Approximate values from a learned model for real and hypothetical materials (not simulated directly):

We ran ML-r²SCAN+rVV10 on amorphous Zr90Ti5Li5 oxide (remark: a learned potential made the glass) and found that its volumetric mass density is 5.37 g/cm3.
We ran ML-r²SCAN+rVV10 on a VN(100) contact to 1L-MoSSe (S side down) and found that its unrelaxed work of separation W_sep is 0.72 J m⁻².
We ran ML-r2SCAN on Hf₄CoGa intermetallic (I422) and found that its plasma frequency ω_p is 2.51 eV.
When FrNbOBr₄ (C2) is calculated with ML-r²SCAN+rVV10, the electron band mass is 2.58 m_0.
We ran ML-r²SCAN+rVV10 on Pm-3m SrMnO3(100) on P42/mnm TiO2(110) (remark: this method failed a lab check) and found that its W_sep is 1.61 J m⁻².
When a pair of Ag_Mg and Mg_Ag antisite defects in magnesium silver vanadium oxide MgAg₂V₄O₁₂ (P4/nbm) (charge: 0) is calculated with ML-r2SCAN, the formation energy of a close antisite pair is 0.73 eV.
We ran an ML model of a learned potential on Si–Ta–O glass (19.8 at.% Si, 11.6 at.% Ta and 68.6 at.% O) and found that its volumetric mass density is 3.95 g/cm3.
We ran ML-r²SCAN+rVV10 on the (001) Si₄Se₄SO₃ surface (Pccn) and found that its γ_surf is 0.11 J m⁻².